Machine-learning estimates, not calculations

compound, space group, case, theory, remark, result
4H-SiC, -, Mg substituting for Si directly beside interstitial F, ML-HSE06, shallow levels aren't counted, ε(+1/0) − E_V 0.52 eV
indium phosphide InP, -, H interstitial paired with the vanadium interstitial, surrogate HSE, shallow levels aren't counted, trap level E_t − E_v (+/0) 1.14 eV
wurtzite GaN, P63mc, extra Ga atom between lattice sites paired with the Cr interstitial at nearest-neighbour distance, estimated HSE06, shallow levels aren't counted, transition level above valence band (+5/+4) 0.62 eV
monoclinic HfO2, P21/c, complex of Si on the Hf site and a K interstitial, estimated HSE06, shallow levels aren't counted, transition level for +1/0 relative to the VBM 4.53 eV
wurtzite AlN, P63mc, first-neighbour pair formed by a single Be interstitial and C on the N sublattice, estimated HSE06, shallow levels aren't counted, transition level above valence band (+1/-1) 4.74 eV
diamond (C), -, nearest-neighbor pair of a Na interstitial and N on the C site, ML-predicted HSE06, shallow levels aren't counted, (+2/+1) level measured from the valence band maximum 1.48 eV
HfSiO4, I41/amd, Nb substituting for Hf beside N replacing an O atom, estimated HSE06, shallow levels aren't counted, transition level above valence band (+2/+1) 1.04 eV
β-Ga2O3, -, nearest-neighbor pair of an O interstitial and an As atom occupying an O site, ML-estimated HSE06, shallow levels aren't counted, E(+3/+1) − E_VBM 2.02 eV
monoclinic ZrO2, -, single Ge atom replacing Zr next to N at an interstitial site, ML-HSE06, shallow levels aren't counted, thermodynamic -1/-2 level above the valence band 3.62 eV
"Hf0.5Zr0.5O2 in hafnia's polar orthorhombic form, with Hf and Zr in alternate (001) planes", -, Ag on Hf's site next to Sb on Hf's site, surrogate HSE06, shallow levels aren't counted, thermodynamic +1/0 level above the valence band 0.69 eV
α-Al2O3, R-3c, N on O's site next to interstitial Li, surrogate HSE06, shallow levels aren't counted, +2/+1 thermodynamic level (from VBM) 0.95 eV